Rough figures, taken from calculations and perturbed at random

crystal & space group & system & functional & remark & result \\
\hline
α-Al2O3 & R-3c & Al vacancy & approximate HSE06 & the host may rearrange around v_Al(+1); v_Al can rearrange into a lower defect & (0/+1) charge transition level below the CBM 6.94 eV \\
ferroelectric orthorhombic hafnia & - & defect pair of a substitutional Sc impurity at the Hf site and a substitutional Al impurity at the Hf site & approximate HSE06 & - & binding energy of the complex for (Al$_{Hf}$-Sc$_{Hf}$)′′ formed from Al$_{Hf}$′ + Sc$_{Hf}$′ (positive means attraction) -0.17 eV \\
baddeleyite (zirconium dioxide) & - & defect pair of a substitutional Nb impurity at the Zr site and a substitutional La impurity at the Zr site & approximate HSE06 & - & binding energy of the complex for (La$_{Zr}$-Nb$_{Zr}$)′ formed from La$_{Zr}$′ + Nb$_{Zr}^{×}$ (positive means attraction) 0.03 eV \\